Learned estimates of DFT results for real and hypothetical materials (not first-principles results)

| Crystal | Symmetry | Case | Functional | Remark | Energy of formation of the defect with the Fermi energy at the gap centre, in the growth limit that favours it [eV] |
|---|---|---|---|---|---|
| BeGaAsTe | R3m | interstitial C | an ML model of the study of a defect (r2SCAN, against HSE06's band edges) | further charges may be stable | 4.15 |